According to ML-r2SCAN, Ti4IrGa5 (P4/mmm, tetragonal) has a V/N of 15.2 Å³ per atom.